A machine-learned model estimated all of the following values to approximate the stated functional; they are not calculations or measurements. Some random noise has been added.

Going by estimated DFT-r2SCAN, the bulk-to-interface transfer energy (dopant energy at the best interface site minus that in the semiconductor) for the W/SiGe(001) interface with one In atom in place of a host Si atom (remark: an idealized interface) should be about -0.4 eV.
Estimated relaxed work of separation (cost per unit area of detaching the film, with the impurity on the more favourable face) for the interface between Rh(111) and Sr-terminated SrHfO₃(101) (orthorhombic perovskite structure) containing F at a dose of 3.8e14 cm^-2 (remark: not checked against measurements) (estimated DFT-r2SCAN): 1.16 J m⁻².
With the estimated DFT-HSE06 functional, the binding energy (positive if they attract) (between neutral defects) for a complex of a substitutional Re impurity and a substitutional Pt impurity in diamond cubic silicon works out to 0.7 eV.
For a complex of bismuth at the silicon position and rhenium at the germanium position (Bi_Si–Re_Ge) in zinc blende Si₀.₅Ge₀.₅ (alloy with ordered site occupancy), the estimated DFT-HSE06 binding energy (positive if they attract) (between neutral defects) is about 1.3 eV.
Using estimated DFT-HSE06, we find that the E<sub>bind</sub> for neutral pair from neutral constituents (isolated defects minus complex) for a complex of oxygen substituting for selenium and titanium in an interstitial position (O<sub>Se</sub>–Ti<sub>i</sub>) in 2H-tungsten diselenide is 1.12 eV.
